Rough figures, taken from calculations and perturbed at random

Task: estimate the approximate HSE06 result for As on Si's site next to P on C's site in 4H-SiC (remark: As_Si–P_C(+2) can rearrange into a lower defect; As_Si–P_C(0) can rearrange into a lower defect).
Answer: ε(+2/0) above the valence band maximum 2.31 eV